Approximate values from a learned model for materials that may not exist (not simulated directly).

We ran ML-r²SCAN+rVV10 on Ti6V2CoNi2S22 (R-3m) and found that its plasma frequency is 1.31 eV.
We ran ML-r²SCAN+rVV10 on a γ-Li3PO4(110)/orthorhombic MgSiN2(120) junction, fit 2 (remark: this method failed a lab check) and found that its work of separation is 1.40 J/m².
We ran ML-r2SCAN on Sr2GdRuO6 (P6_3/mmc) and found that its static dielectric constant is 28.0.
We ran ML-r2SCAN on Ba3Ag9In2 (Immm) (remark: without LO-TO splitting) and found that its highest zone-center phonon frequency is 159 cm⁻¹.
When Ga2Ge2O7 (P2_1/c) (at 300 kelvin) is calculated with ML-r2SCAN, the isotopically pure lattice thermal conductivity is 6.0 W/(m K).
We ran ML-r²SCAN with hybrid band edges on a-Sr0.6W0.4O1.4 on top of GaN (remark: a learned potential made the glass; this method failed a lab check) and found that its electron barrier is 1.66 eV.
When the β-Al1.25In0.5Ga0.25O3/β-Al0.25In0.25Ga1.5O3 interface grown on β-AlGaO3(010) is calculated with an ML model of a dielectric-dependent hybrid + spin-orbit coupling (remark: this method failed a lab check), the hole barrier from the first layer into the second is -0.13 eV.
When CsYCdS3 (Cmcm) is calculated with ML-r²SCAN+rVV10, the mean electron effective mass is 0.64 electron masses.
When TaPd2 in contact with GaN(10-10) is calculated with ML-r²SCAN with HSE06 band edges (remark: this method failed a lab check), the electron barrier is 0.78 eV.
When Ga(010)/Ta2C(0001) is calculated with ML-r²SCAN+rVV10 (remark: this method failed a lab check), the work of separation is 3.71 J/m².
We ran ML-r²SCAN with HSE06 band edges on NbCr2 on InGaP2(001) (remark: this method failed a lab check) and found that its electron barrier is 0.77 eV.
When LiVO3 (11-20) (R3c) is calculated with ML-r2SCAN, the surface energy is 0.82 J/m².
We ran ML-r²SCAN+rVV10 on Ni2InSb3 (010) (C222_1) and found that its work function is 4.58 eV.
When LaNb3 (P6_3/mmc) is calculated with ML-r2SCAN, the shear modulus is 23.4 GPa.
We ran ML-r²SCAN+rVV10 on amorphous In-Ti-P-O (cation ratio In:Ti:P = 52:43:5) (remark: a learned potential made the glass) and found that its density is 5.43 g/cm³.
When the β-Al0.25In0.25Ga1.5O3/β-In0.25Ga1.75O3 interface grown on β-Al0.75Ga1.25O3(001) is calculated with an ML model of a dielectric-dependent hybrid + spin-orbit coupling (remark: this method failed a lab check), the electron barrier from the first layer into the second is -0.18 eV.
When amorphous germanium-silicon-tellurium-selenium (6 at.% Ge, 7 at.% Si, 6 at.% Te and 81 at.% Se) is calculated with ML-r²SCAN with HSE06's shift (remark: a learned potential made the glass; this method failed a lab check), the predicted Tauc gap is 1.44 eV.
When NbSe2/WSSe monolayer (Se side down) is calculated with ML-r²SCAN+rVV10 with HSE06 band edges (remark: this method failed a lab check), the electron barrier is 1.97 eV.
When an O_i center in Ca2TiO4 (P2_1/c) (under the most favorable growth conditions for the defect) is calculated with ML-r²SCAN with HSE06 band edges (remark: further charges may be stable), the formation energy with Fermi level in mid gap is 1.25 eV.
We ran ML-r2SCAN on RbBaNpO4 (I4mm) and found that its predicted band gap is 0.74 eV.
When Cd2Be3Se4S (Cmc2_1) is calculated with ML-DD-r²SCANH with spin-orbit coupling, the predicted band gap is 3.67 eV.
We ran ML-r²SCAN+rVV10 on LiSrScCl6 (P-31c) and found that its formation energy is -2.55 eV per atom.
We ran ML-r²SCAN+rVV10 on KTeO3 (310) (Pm-3m) and found that its work function is 4.69 eV.
We ran ML-r2SCAN on InBi in contact with c-BN(110) and found that its interface energy is 3.45 J/m².